Estimates, from a fitted model

# ML-estimated work function [eV]; ML-estimated volume per atom [Å³ per atom]
Sn1.8NiS0.2 = 4.6 19.13
CH6NGeI3 = 4.8 19.19
Sb2O6Cu0.08S0.92 [P2_12_12] = 5.6 14.89
Ce0.4Ba0.6B6 [Pm-3m] = 2.5 10.43
Rb2Ge2PtBr14 = 5.5 32.7
AlTeC3NCl5O = 5.3 23.8
PdK2C4N4O2 = 4.6 18.20
CuSm(AsSe3)2 = 5.2 24.2
Si5Pr3 = 3.6 21.2
Cd4Mg5Rb6Cl24 = 4.7 26.9
Co0.3484Rh0.3216S2 = 5.3 16.22
La0.5Sr0.5B6 = 2.6 10.07
Ag0.95Ge0.05 [P63/mmc] = 4.4 16.96
Sn4Te3Se = 4.7 30.6
Na2Bi2GeSe6 = 4.9 27.4
La2.24Sr0.76Mn2O7 = 3.8 12.84
Bi0.99La0.01TeBr = 5.4 34.3
Zn1.1Sn0.9N2 = 4.6 13.19
Al13Lu = 4.0 17.70
Sn0.5Ge0.5P2S6 = 5.0 23.9
GeIr5 [P-3m1] = 5.2 14.39
CsH6K2N3 = 3.0 14.72
Bi1.75Sb0.25Te2.63Se0.37 [R-3m] = 5.1 32.9
TlBi0.88Sb0.12Te2 = 4.8 33.7